Estimated by a model fitted to DFT

According to surrogate HSE, the chlorine–copper complex (Clᵢ–Cuᵢ) in c-Si (remark: shallow levels aren't counted) has an E(+/0) - E_VBM of 0.7 eV. According to ML-predicted HSE, the cadmium–zinc complex (Cd_Zr–Zn_Zr) in monoclinic ZrO₂ (remark: shallow levels aren't counted) has an E(−/2−) - E_VBM of 1.4 eV. At the estimated HSE level, As on O's site next to interstitial N in monoclinic HfO2 (P21/c) (remark: shallow levels aren't counted) shows an E(8+/7+) - E_VBM of 0.3 eV. According to ML-HSE, the carbon–carbon complex (C_O–Cᵢ) in zincite (ZnO) (remark: shallow levels aren't counted) has an E(3+/2+) - E_VBM of 0.1 eV. According to ML-predicted HSE, the chlorine–fluorine complex (Clᵢ–Fᵢ) in θ-Al₂O₃ (remark: shallow levels aren't counted) has an E(2+/+) - E_VBM of 0.16 eV. At the ML-predicted HSE level, F on C's site next to S on C's site in 4H-SiC (P63mc) (remark: shallow levels aren't counted) shows an E(2+/+) - E_VBM of 2.04 eV. At the estimated HSE level, the calcium–iodine complex (Ca_Mo–I_S) in molybdenite (MoS₂) (#194) (remark: shallow levels aren't counted) shows an E(+/0) - E_VBM of 0 eV. According to estimated HSE, Lu on Ge's site next to interstitial N in rutile GeO2 (P42/mnm) (remark: shallow levels aren't counted) has an E(+/0) - E_VBM of 1.49 eV. At the surrogate HSE level, the titanium–lithium complex (Ti_Ga–Liᵢ) in monoclinic Ga₂O₃ (remark: shallow levels aren't counted) shows an E(2+/+) - E_VBM of 3.11 eV. At the surrogate HSE level, C on O's site next to Nb on Si's site in alpha-quartz SiO2 (P3221) (remark: shallow levels aren't counted) shows an E(−/2−) - E_VBM of 7.13 eV. At the estimated HSE level, the germanium–nitrogen complex (Ge_Zr–Nᵢ) in HfZrO₄ (#7) (modeled as an ordered alloy) (remark: shallow levels aren't counted) shows an E(−/2−) - E_VBM of 4.74 eV. At the estimated HSE level, the calcium–carbon complex (Ca_Zn–Cᵢ) in sphalerite ZnSe (remark: shallow levels aren't counted) shows an E(2+/+) - E_VBM of 0.51 eV. According to ML-estimated HSE, the tantalum–oxygen complex (Ta_Si–Oᵢ) in beta-Si₃N₄ (remark: shallow levels aren't counted) has an E(2−/3−) - E_VBM of 5.47 eV. According to ML-estimated HSE, the fluorine–oxygen complex (F_Ge–O_Ge) in zinc-blende SiGe (modeled as an ordered alloy) (remark: shallow levels aren't counted) has an E(2+/+) - E_VBM of 0.29 eV. At the estimated HSE level, the sulfur–lithium complex (S_O–Liᵢ) in hexagonal La₂O₃ (remark: shallow levels aren't counted) shows an E(7+/5+) - E_VBM of 1 eV. According to ML-HSE, C on Al's site next to Y on Al's site in wurtzite AlN (P63mc) (remark: shallow levels aren't counted) has an E(4−/5−) - E_VBM of 5.58 eV. At the ML-predicted HSE level, Ca on Sn's site next to Zn on Sn's site in rutile SnO2 (P42/mnm) (remark: shallow levels aren't counted) shows an E(2−/3−) - E_VBM of 2.07 eV. At the ML-estimated HSE level, Cu on Ti's site next to a vacancy of O in rutile TiO2 (P42/mnm) (remark: shallow levels aren't counted) shows an E(+/0) - E_VBM of 1.16 eV. According to ML-predicted HSE, the aluminum–nitrogen complex (Al_Ce–N_O) in ceria (CeO₂) (#225) (remark: shallow levels aren't counted) has an E(4+/3+) - E_VBM of 1.48 eV. At the estimated HSE level, the lanthanum–tungsten complex (La_Ga–W_Ga) in cubic GaAs (remark: shallow levels aren't counted) shows an E(+/0) - E_VBM of 1.02 eV. At the ML-estimated HSE level, Hf on Mg's site next to interstitial Mn in MgO (Fm-3m) (remark: shallow levels aren't counted) shows an E(+/0) - E_VBM of 5.69 eV. According to estimated HSE, the arsenic–chromium complex (As_W–Crᵢ) in 2H-WSe₂ (remark: shallow levels aren't counted) has an E(+/0) - E_VBM of 1.24 eV. At the surrogate HSE level, the niobium–sulfur complex (Nb_Si–S_O) in zircon-type HfSiO₄ (remark: shallow levels aren't counted) shows an acceptor ionization energy (0/−) of 5.39 eV. At the ML-predicted HSE level, the cadmium–hydrogen complex (Cd_In–Hᵢ) in bixbyite In₂O₃ (#206) (remark: shallow levels aren't counted) shows an E(+/0) - E_VBM of 0.38 eV. According to ML-HSE, the lithium–titanium complex (Li_In–Ti_Zn) in InGaZnO₄ (#10) (modeled as an ordered alloy) (remark: shallow levels aren't counted) has an E(2+/+) - E_VBM of 0.11 eV. At the estimated HSE level, Na on B's site next to interstitial Be in cubic BAs (F-43m) (remark: shallow levels aren't counted) shows an E(−/2−) - E_VBM of 1.25 eV. At the ML-HSE level, the oxygen–gallium complex (O_N–Gaᵢ) in α-GaN (remark: shallow levels aren't counted) shows an E(2+/+) - E_VBM of 2.5 eV. According to ML-predicted HSE, Be on W's site next to O on S's site in 2H-WS2 (P63/mmc) (remark: shallow levels aren't counted) has an acceptor ionization energy (0/−) of 0.29 eV. According to estimated HSE, the iron–sulfur complex (Fe_Sc–S_O) in cubic Sc₂O₃ (#206) (remark: shallow levels aren't counted) has an E(2+/0) - E_VBM of 2.08 eV. According to estimated HSE, a substitutional sulfur atom next to an interstitial vanadium atom in C (#227) (remark: shallow levels aren't counted) has an E(3+/2+) - E_VBM of 0.62 eV. According to ML-HSE, a carbon-for-boron substitution next to an interstitial vanadium atom in h-BN (#194) (remark: shallow levels aren't counted) has an E(2+/+) - E_VBM of 1.68 eV.